{"compound": "bilayer MgGa2Se6", "method": "ML-r2SCAN+rVV10", "remark": "this method failed a lab check", "work of separation [J/m²]": 0.274}
{"compound": "bilayer Nb3RhS8", "method": "ML-r2SCAN+rVV10", "remark": "this method failed a lab check", "work of separation [J/m²]": 0.356}
{"compound": "bilayer TiOCl2", "method": "ML-r2SCAN+rVV10", "remark": "this method failed a lab check", "work of separation [J/m²]": 0.195}
{"compound": "bilayer MgGa2Se4", "method": "ML-r2SCAN+rVV10", "remark": "this method failed a lab check", "work of separation [J/m²]": 0.246}
{"compound": "SnI₂ in bilayer form", "method": "ML-r2SCAN+rVV10", "remark": "this method failed a lab check", "work of separation [J/m²]": 0.186}
{"compound": "InGaS₃ in bilayer form", "method": "ML-r2SCAN+rVV10", "remark": "this method failed a lab check", "work of separation [J/m²]": 0.259}
{"compound": "bilayer La3MoSe8", "method": "ML-r2SCAN+rVV10", "remark": "this method failed a lab check", "work of separation [J/m²]": 0.373}
{"compound": "bilayer Cr2Te3", "method": "ML-r2SCAN+rVV10", "remark": "this method failed a lab check", "work of separation [J/m²]": 0.368}
{"compound": "TaRhTe₄ in bilayer form", "method": "ML-r2SCAN+rVV10", "remark": "this method failed a lab check", "work of separation [J/m²]": 0.356}
{"compound": "WCu₂Te₄ in bilayer form", "method": "ML-r2SCAN+rVV10", "remark": "this method failed a lab check", "work of separation [J/m²]": 0.338}
{"compound": "MnTe₂ in bilayer form", "method": "ML-r2SCAN+rVV10", "remark": "this method failed a lab check", "work of separation [J/m²]": 0.384}
{"compound": "bilayer Ba(OH)2", "method": "ML-r2SCAN+rVV10", "remark": "this method failed a lab check", "work of separation [J/m²]": 0.468}
{"compound": "CoC₂N₂S₂ in bilayer form", "method": "ML-r2SCAN+rVV10", "remark": "this method failed a lab check", "work of separation [J/m²]": 0.219}
{"compound": "bilayer Cu2In2S5", "method": "ML-r2SCAN+rVV10", "remark": "this method failed a lab check", "work of separation [J/m²]": 0.416}
{"compound": "MoCu₂S₄ in bilayer form", "method": "ML-r2SCAN+rVV10", "remark": "this method failed a lab check", "work of separation [J/m²]": 0.282}
{"compound": "MnBr₂ in bilayer form", "method": "ML-r2SCAN+rVV10", "remark": "this method failed a lab check", "work of separation [J/m²]": 0.195}
{"compound": "bilayer BiAsO4", "method": "ML-r2SCAN+rVV10", "remark": "this method failed a lab check", "work of separation [J/m²]": 0.437}
{"compound": "GaS₃ in bilayer form", "method": "ML-r2SCAN+rVV10", "remark": "this method failed a lab check", "work of separation [J/m²]": 0.277}
{"compound": "NbOsS₄ in bilayer form", "method": "ML-r2SCAN+rVV10", "remark": "this method failed a lab check", "work of separation [J/m²]": 0.370}
{"compound": "FePTe₃ in bilayer form", "method": "ML-r2SCAN+rVV10", "remark": "this method failed a lab check", "work of separation [J/m²]": 0.315}
{"compound": "PdAsS in bilayer form", "method": "ML-r2SCAN+rVV10", "remark": "this method failed a lab check", "work of separation [J/m²]": 0.458}
{"compound": "SrBr₂O₄ in bilayer form", "method": "ML-r2SCAN+rVV10", "remark": "this method failed a lab check", "work of separation [J/m²]": 0.370}
{"compound": "PbO in bilayer form", "method": "ML-r2SCAN+rVV10", "remark": "this method failed a lab check", "work of separation [J/m²]": 0.352}
{"compound": "WSe₂ in bilayer form", "method": "ML-r2SCAN+rVV10", "remark": "this method failed a lab check", "work of separation [J/m²]": 0.350}
{"compound": "BSe₂ in bilayer form", "method": "ML-r2SCAN+rVV10", "remark": "this method failed a lab check", "work of separation [J/m²]": 0.258}
{"compound": "Mg₃Se₄ in bilayer form", "method": "ML-r2SCAN+rVV10", "remark": "this method failed a lab check", "work of separation [J/m²]": 0.311}
{"compound": "MoCu₂Se₄ in bilayer form", "method": "ML-r2SCAN+rVV10", "remark": "this method failed a lab check", "work of separation [J/m²]": 0.316}
{"compound": "bilayer InSiSe", "method": "ML-r2SCAN+rVV10", "remark": "this method failed a lab check", "work of separation [J/m²]": 0.250}
{"compound": "bilayer Y2Se3", "method": "ML-r2SCAN+rVV10", "remark": "this method failed a lab check", "work of separation [J/m²]": 0.270}
{"compound": "SbI₃ in bilayer form", "method": "ML-r2SCAN+rVV10", "remark": "this method failed a lab check", "work of separation [J/m²]": 0.192}
{"compound": "bilayer VFeTe3", "method": "ML-r2SCAN+rVV10", "remark": "this method failed a lab check", "work of separation [J/m²]": 0.332}
{"compound": "PbMn₂Se₄ in bilayer form", "method": "ML-r2SCAN+rVV10", "remark": "this method failed a lab check", "work of separation [J/m²]": 0.445}